Estimated by a model fitted to DFT

ML-r²SCAN+rVV10 run on CuAu(101) bonded to Sn-terminated Zr2SnC(0001) (remark: this method has passed no lab check, and failed one on pairs that react) finished: work of separation W_sep = 2.25 J/m²
ML-r²SCAN+rVV10 run on GdInO3(11-20) (P63cm) on top of RbSmO2(0001) (R-3m) finished: work of separation W_sep = 0.45 J/m²
ML-r²SCAN+rVV10 run on ScS(100) (Fm-3m) on top of NaH(100) (Fm-3m) (remark: this method failed a lab check: work of separation) finished: work of separation W_sep = 0.52 J/m²
ML-r²SCAN+rVV10 run on ScSi(010) (Cmcm) on top of ZrSi2(021) (Cmcm) finished: work of separation W_sep = 2.14 J/m²
ML-r²SCAN+rVV10 run on WC(10-10) (P-6m2) on top of BAs(110) (F-43m) (remark: this method failed a lab check: work of separation) finished: work of separation W_sep = 2.51 J/m²
ML-r²SCAN+rVV10 run on Mo(110) bonded to zinc blende-type SiC(110) (remark: this method failed its lab check) finished: work of separation W_sep = 4.04 J/m²
ML-r²SCAN+rVV10 run on Fm-3m Ag(111) on Cmc21 Cs2S3(010) (remark: this method failed a lab check: work of separation) finished: work of separation W_sep = 0.38 J/m²
ML-r²SCAN+rVV10 run on TaC(100) (Fm-3m) on top of TiSi2(010) (Cmcm) finished: work of separation W_sep = 2.67 J/m²
ML-r²SCAN+rVV10 run on WP2(010) (Cmc21) on top of ScVO4(110) (I41/amd) (remark: this method failed a lab check: work of separation) finished: work of separation W_sep = 0.6 J/m²
ML-r²SCAN+rVV10 run on TaO2(100) (P42/mnm) on top of Al6Ge5(10-11) (R-3c) (remark: this method failed a lab check: work of separation) finished: work of separation W_sep = 1.34 J/m²
ML-r²SCAN+rVV10 run on Pnma SrIn2O4(001) on Fm-3m SrTe(100) finished: work of separation W_sep = 0.85 J/m²
ML-r²SCAN+rVV10 run on Al(110) (Fm-3m) on top of Bi2Te2Se(0001) (R-3m) (remark: this method failed a lab check: work of separation) finished: work of separation W_sep = 0.47 J/m²